Neural-network predictions for real and hypothetical materials (not first-principles results)

At the ML-DD-RSH-CAM level, the Mg_In defect in tetragonal AgCd₂InS₄ in I-42m (remark: further charges may be stable) shows a trap level E_t − E_v (-1/0) of 0.41 eV. According to ML-DD-RSH-CAM, the Zn_S defect in rhombohedral ordered Zn₀.₂₅Hg₀.₇₅S in R3m (remark: further charges may be stable) has a trap level E_t − E_v (-1/0) of 1.39 eV. At the ML-HSE level, the N_S defect in rhombohedral boron monosulfide in R-3m (remark: further charges may be stable) shows a trap level E_t − E_v (-1/0) of 0.68 eV. According to ML-HSE, the K_Sr defect in orthorhombic SrHoAuTeSe₂ in Cmcm (remark: further charges may be stable; 4f levels left out) has a trap level E_t − E_v (-1/0) of 0.00 eV. At the ML-DD-RSH-CAM level, the Vac_P defect in tetragonal SiHgB₁₈P₅ in I4/mmm (remark: further charges may be stable) shows a trap level E_t − E_v (-1/0) of 1.76 eV. According to ML-r2SCAN+rVV10 with HSE06 band edges, the Si_Bi defect in orthorhombic Ba₂MgBiSb in Cmc2₁ (remark: further charges may be stable) has a trap level E_t − E_v (-1/0) of 0.37 eV. At the ML-DD-RSH-CAM level, Al on Ge's site in Ge7Si9 in Pm (remark: further charges may be stable) shows a trap level E_t − E_v (-1/0) of 0.00 eV. At the ML-r2SCAN+rVV10 with HSE06 band edges level, the Seᵢ defect in tetragonal cadmium gallium selenide in I-4 (remark: further charges may be stable) shows a trap level E_t − E_v (-1/0) of 2.15 eV. At the ML-r2SCAN+rVV10 with HSE06 band edges level, the Li_Cd defect in orthorhombic Cu₂CdGeTe₂Se₂ in Fmm2 (remark: further charges may be stable) shows a trap level E_t − E_v (-1/0) of 0.03 eV. According to ML-r2SCAN+rVV10 with HSE06 band edges, Li on Cd's site in CdBeTe2 in I-42d (remark: further charges may be stable) has a trap level E_t − E_v (-1/0) of 0.09 eV. At the ML-HSE level, O on S's site in Ag3PS4 in Pmn21 (remark: further charges may be stable) shows a trap level E_t − E_v (-1/0) of 2.25 eV. According to ML-HSE, Ta on Hf's site in Hf2(CN2)N2 in P-3m1 (remark: further charges may be stable) has a trap level E_t − E_v (-1/0) of 3.21 eV.